Estimates, from a fitted model

# ML-estimated Debye temperature [kelvin]; ML-estimated thermal conductivity [W/(m K)]; ML-estimated hardness [HV]; ML-estimated Young's modulus [GPa]
LuNi4Au = 312, 24.0, 500, 190
BSiSe = 382, 42.1, 742, 90
CeAsSi = 304, 2.99, 588, 120
YFe4B = 447, 14.7, 857, 190
CdCu2MnTe4 = 172, 3.09, 150, 41
NdNb2Mo = 224, 16.7, 299, 90
La3LuCo5 = 178, 4.44, 347, 49
ErBiAu = 184, 1.76, 273, 90
La2Si4N6C = 620, 6.7, 1746, 250
LaBiTeSO = 195, 1.16, 181, 66
Mg3Ge1.194Si0.2985Bi0.4975Te0.01 = 338, 1.60, 336, 78
Yb2Hf2O7 = 449, 2.67, 1473, 250
TlCo2Te2 = 158, 3.97, 211, 45
Ca20ErRu2 = 209, 12.9, 69, 23
Sn2BS = 254, 19.4, 350, 75
Mn0.1406Fe0.247Cu0.05S0.5624 = 339, 3.02, 317, 78
W0.08V0.92 [No. 229] = 373, 24.1, 368, 120
La2.95Tb0.05Au20As6 = 163, 10.8, 190, 75
TiCSn = 408, 27.8, 606, 180
Cr2H3LiO8 = 338, 2.27, 242, 35
Pr0.98Bi0.648Si0.162Te1.21 = 185, 6.2, 233, 70
MnAl6P5 = 513, 8.0, 655, 140
SrNiCrO4 [No. 139] = 418, 3.03, 837, 130
Na0.17Al0.98Ga0.014Si1.83 = 494, 13.5, 642, 110